Approximate values from a learned model for known or invented materials (not first-principles results)

When the (010) surface of Ca2Y3Pt2 (space group C2/m) is calculated with ML-r2SCAN, the surface energy is 0.85 J/m2.
When a (11-20) slab of cadmium germanium nitride (space group P3m1) is calculated with ML-r2SCAN, the surface energy is 0.76 J/m2.
We ran ML-r2SCAN+U on a (42-1) slab of BaZrTa4O13 (space group C2/c) and found that its surface energy is 1.05 J/m2.
We ran ML-r2SCAN+U on the (130) surface of NaNdTi2O6 (space group Imm2) and found that its surface energy is 1.24 J/m2.
We ran ML-r2SCAN on the (0001) surface of Al(NO3)3 (space group P-3c1) and found that its surface energy is 0.16 J/m2.
We ran ML-r2SCAN on a (001) slab of Y3Ni4B4C3 (space group I4/mmm) and found that its surface energy is 1.64 J/m2.
When a (101) slab of Ru4CoAlSi4 (space group P4mm) is calculated with ML-r2SCAN, the surface energy is 2.23 J/m2.
When a (100) slab of Ir7Ga (space group Fm-3m) is calculated with ML-r2SCAN, the surface energy is 2.70 J/m2.
We ran ML-r2SCAN+rVV10 on a (101) slab of K2Zn2HfSeS4 (space group C2/c) and found that its surface energy is 0.48 J/m2.
When the (112) surface of LaAg8In4 (space group I4/mmm) is calculated with ML-r2SCAN, the surface energy is 0.86 J/m2.
We ran ML-r2SCAN on a (130) slab of Dy2Ni3Si5 (space group Ibam) and found that its surface energy is 1.60 J/m2.
When the (120) surface of C2H6O2 (space group P212121) is calculated with ML-r2SCAN, the surface energy is 0.16 J/m2.
We ran ML-r2SCAN on a (0001) slab of BaLaY3Si3O13 (space group P-3) and found that its surface energy is 1.02 J/m2.
When a (130) slab of lithium magnesium orthophosphate (space group Cmcm) is calculated with ML-r2SCAN, the surface energy is 0.77 J/m2.
When a (100) slab of LaBiV2O8 (space group I-4) is calculated with ML-r2SCAN+rVV10, the surface energy is 0.82 J/m2.
When a (101) slab of CsAuPaTe3 (space group P2/c) is calculated with ML-r2SCAN+rVV10, the surface energy is 0.37 J/m2.
We ran ML-r2SCAN on a (101) slab of Ta4WC4 (space group I4/m) and found that its surface energy is 2.86 J/m2.
When the (10-10) surface of RaBaPt (space group P3m1) is calculated with ML-r2SCAN, the surface energy is 0.35 J/m2.
When the (001) surface of Mn3Ag4Zn2 (space group Cccm) is calculated with ML-r2SCAN+rVV10, the surface energy is 1.40 J/m2.
We ran ML-r2SCAN+rVV10 on the (10-3) surface of Nb3AsS6 (space group P21/m) and found that its surface energy is 0.31 J/m2.
We ran ML-r2SCAN+rVV10 on the (010) surface of RbLiBr2 (space group Cmcm) and found that its surface energy is 0.22 J/m2.
We ran ML-r2SCAN on the (100) surface of Sc3Ni3Ga (space group Cmcm) and found that its surface energy is 1.68 J/m2.
When a (01-11) slab of Sr3CoTi2O9 (space group P-3m1) is calculated with ML-r2SCAN+U, the surface energy is 1.27 J/m2.
When a (201) slab of BaTmCuS3 (space group Pnma) is calculated with ML-r2SCAN+rVV10, the surface energy is 0.78 J/m2.